Crystal & Symmetry & System & Method & Result \\
\hline
monoclinic Ba$_{2}$SiOF$_{6}$ & Cc & at a temperature of 300 K & ML-r2SCAN meta-GGA & lattice contribution to thermal conductivity in the isotopically pure limit 1.35 W/m·K \\
hexagonal KRbSnTeS$_{2}$ & P$\bar{6}$c2 & at a temperature of 300 K & ML-r2SCAN+rVV10 & lattice contribution to thermal conductivity in the isotopically pure limit 0.59 W/m·K \\
orthorhombic Zn$_{2}$GaSbN$_{4}$ & Pna2$_{1}$ & at a temperature of 300 K & ML-r2SCAN meta-GGA & lattice contribution to thermal conductivity in the isotopically pure limit 54 W/m·K \\
monoclinic LiGaMo$_{2}$O$_{8}$ & P2/c & at a temperature of 300 K & ML-r2SCAN meta-GGA & lattice contribution to thermal conductivity in the isotopically pure limit 2.62 W/m·K \\
tetragonal Cs$_{2}$Si$_{3}$S$_{12}$ & I4cm & at a temperature of 300 K & ML-r2SCAN+rVV10 & lattice contribution to thermal conductivity in the isotopically pure limit 0.52 W/m·K \\
monoclinic RbAgZrSe$_{2}$S & P2$_{1}$/m & at a temperature of 300 K & ML-r2SCAN meta-GGA & lattice contribution to thermal conductivity in the isotopically pure limit 1.12 W/m·K \\
BiIrSe & P21/c & - & ML-r2SCAN meta-GGA & isotropic average of the lattice thermal conductivity tensor at 300 K without isotopic disorder (phonon Boltzmann equation, r2SCAN meta-GGA) 12.6 W/m·K \\
monoclinic CsKNaInP$_{2}$ & P2$_{1}$/c & temperature: 300 & ML-r2SCAN+rVV10 & isotropic average of the lattice thermal conductivity tensor at 300 K without isotopic disorder (phonon Boltzmann equation, r2SCAN meta-GGA) 1.02 W/m·K \\
cubic HgTe$_{2}$ & Pa$\bar{3}$ & - & ML-r2SCAN+rVV10 & isotropic average of the lattice thermal conductivity tensor at 300 K without isotopic disorder (phonon Boltzmann equation, r2SCAN meta-GGA) 0.41 W/m·K \\
orthorhombic BaB$_{2}$O$_{4}$ & Pbcn & at a temperature of 300 K & ML-r2SCAN meta-GGA & lattice contribution to thermal conductivity in the isotopically pure limit 3.3 W/m·K \\
rhombohedral RbTbSe$_{2}$ & R$\bar{3}$m & at a temperature of 300 K & ML-r2SCAN+rVV10 & lattice contribution to thermal conductivity in the isotopically pure limit 3.6 W/m·K \\
orthorhombic Rb$_{2}$MgTe$_{2}$ & Ibam & at a temperature of 300 K & ML-r2SCAN+rVV10 & lattice contribution to thermal conductivity in the isotopically pure limit 0.84 W/m·K \\
Rb2Si2O3S2 & P-43m & temperature: 300 & ML-r2SCAN meta-GGA & isotropic average of the lattice thermal conductivity tensor at 300 K without isotopic disorder (phonon Boltzmann equation, r2SCAN meta-GGA) 0.66 W/m·K \\
Ag2Al2Te3S & C2 & - & ML-r2SCAN+rVV10 & isotropic average of the lattice thermal conductivity tensor at 300 K without isotopic disorder (phonon Boltzmann equation, r2SCAN meta-GGA) 0.93 W/m·K \\
monoclinic Sc$_{2}$Hg$_{3}$S$_{2}$I$_{8}$ & C2/m & at a temperature of 300 K & ML-r2SCAN+rVV10 & lattice contribution to thermal conductivity in the isotopically pure limit 0.46 W/m·K \\
monazite-type LaVO$_{4}$ & - & at a temperature of 300 K & ML-r2SCAN meta-GGA & lattice contribution to thermal conductivity in the isotopically pure limit 2.20 W/m·K \\
monoclinic BeZnS$_{2}$ & Cm & at a temperature of 300 K & ML-r2SCAN meta-GGA & lattice contribution to thermal conductivity in the isotopically pure limit 22.4 W/m·K \\
cubic Dy$_{2}$CdTe$_{4}$ & Fd$\bar{3}$m & at a temperature of 300 K & ML-r2SCAN+rVV10 & lattice contribution to thermal conductivity in the isotopically pure limit 2.27 W/m·K \\
hexagonal KTlO$_{2}$(PbO$_{3}$) & P6$_{3}$mc & at a temperature of 300 K & ML-r2SCAN meta-GGA & lattice contribution to thermal conductivity in the isotopically pure limit 1.61 W/m·K \\
La2MgCeO6 & No. 148 & evaluated at temperature T = 300 K & ML-r2SCAN meta-GGA & lattice contribution to thermal conductivity in the isotopically pure limit 2.04 W/m·K \\
Y2S3 & C2/m & temperature: 300 & ML-r2SCAN meta-GGA & isotropic average of the lattice thermal conductivity tensor at 300 K without isotopic disorder (phonon Boltzmann equation, r2SCAN meta-GGA) 3.6 W/m·K \\
rhombohedral GaAlSb$_{2}$ & R3m & temperature: 300 & ML-r2SCAN+rVV10 & isotropic average of the lattice thermal conductivity tensor at 300 K without isotopic disorder (phonon Boltzmann equation, r2SCAN meta-GGA) 43 W/m·K \\
monoclinic CuFeInO$_{4}$ & P2$_{1}$ & at a temperature of 300 K & ML-r2SCAN+U & lattice contribution to thermal conductivity in the isotopically pure limit 7.3 W/m·K \\
SbRh(NbO4)2 & Pmn21 & at 300 K & ML-r2SCAN+U & lattice contribution to thermal conductivity in the isotopically pure limit 3.4 W/m·K \\